Surrogate-model predictions

compound	symmetry	system	functional	remark	result
4H-silicon carbide	P6$_{3}$mc, no. 186	interstitial indium ($\mathrm{In_{i}}$) diffusion, q=0	estimated r²SCAN	-	migration barrier 2 eV
bixbyite indium sesquioxide	Ia$\bar{3}$, no. 206	vacancy-assisted diffusion of substitutional tungsten on indium sites, q=0	ML-predicted HSE	-	migration barrier 3.35 eV
beta-silicon nitride	P6$_{3}$/m, no. 176	carbon substitutional on silicon paired with a magnesium substitutional on silicon	surrogate HSE	-	pair binding energy for $\mathrm{C_{Si}}^{2-}$ + $\mathrm{Mg_{Si}}^{2-}$ ⇌ ($\mathrm{C_{Si}}$-$\mathrm{Mg_{Si}}$)$^{4-}$ (isolated defects minus complex) -1.02 eV
Si (silicon)	-	nickel interstitial paired with the oxygen interstitial	estimated HSE	-	pair binding energy for E$_{F}$ at the CBM (isolated defects minus complex) 0.36 eV
β-Ga2O3	C2/m	W on Ga's site next to a vacancy of O	ML-predicted HSE	-	pair binding energy for $\mathrm{W_{Ga}}^{2+}$ + $\mathrm{V_{O}}^{2+}$ ⇌ ($\mathrm{W_{Ga}}$-$\mathrm{V_{O}}$)$^{4+}$ (isolated defects minus complex) -1.2 eV
AlAs (aluminum arsenide)	-	interstitial barium ($\mathrm{Ba_{i}}$) diffusion, q=+2	estimated r²SCAN	-	migration barrier 1.46 eV
cubic C (carbon)	Fd$\bar{3}$m, no. 227	nitrogen substitutional paired with a silicon substitutional	estimated HSE	-	pair binding energy for $\mathrm{N_{C}}^{+}$ + $\mathrm{Si_{C}}^{0}$ ⇌ ($\mathrm{N_{C}}$-$\mathrm{Si_{C}}$)$^{+}$ (isolated defects minus complex) 1.14 eV
GaAs (gallium(III) arsenide)	-	selenium substitutional on arsenic paired with a zirconium substitutional on gallium	surrogate HSE	-	pair binding energy for neutral defects (isolated defects minus complex) 0.17 eV
hexagonal lanthanum(III) oxide	P$\bar{3}$m1, no. 164	cobalt interstitial paired with an oxygen self-interstitial	surrogate HSE	-	pair binding energy for $\mathrm{Co_{i}}^{+}$ + $\mathrm{O_{i}}^{0}$ ⇌ ($\mathrm{Co_{i}}$-$\mathrm{O_{i}}$)$^{+}$ (isolated defects minus complex) 0.77 eV
alpha-aluminium oxide	R$\bar{3}$c, no. 167	boron substitutional on aluminum paired with the hydrogen interstitial	surrogate HSE	-	pair binding energy for $\mathrm{B_{Al}}^{0}$ + $\mathrm{H_{i}}^{+}$ ⇌ ($\mathrm{B_{Al}}$-$\mathrm{H_{i}}$)$^{+}$ (isolated defects minus complex) 0.99 eV
monoclinic HfZrO$_{4}$ (HZO)	Pc, no. 7	germanium substitutional on zirconium paired with a rhenium substitutional on hafnium, ordered mixed crystal	ML-HSE	shallow levels aren't counted	(4−/5−) charge transition level above the VBM 5.33 eV
bromellite (beryllia)	-	calcium substitutional on beryllium paired with a tungsten substitutional on beryllium	ML-predicted HSE	shallow levels aren't counted	(0/−) charge transition level above the VBM 7.69 eV
baddeleyite-type hafnium dioxide	-	aluminum substitutional on hafnium paired with a phosphorus substitutional on oxygen	ML-estimated HSE	-	pair binding energy for $\mathrm{Al_{Hf}}^{-}$ + $\mathrm{P_{O}}^{3+}$ ⇌ ($\mathrm{Al_{Hf}}$-$\mathrm{P_{O}}$)$^{2+}$ (isolated defects minus complex) 3.01 eV
fluorite cerium(IV) oxide	-	titanium substitutional on cerium paired with the chlorine interstitial	estimated HSE	shallow levels aren't counted	(2+/+) charge transition level above the VBM 0.73 eV
α-quartz germanium oxide	P3$_{1}$21, no. 152	interstitial strontium ($\mathrm{Sr_{i}}$) diffusion, q=+2	surrogate HSE	-	migration barrier 0.47 eV
tetragonal rutile stannic oxide	-	silver substitutional on tin paired with an indium substitutional on tin	ML-estimated HSE	shallow levels aren't counted	(0/−) charge transition level above the VBM 0.99 eV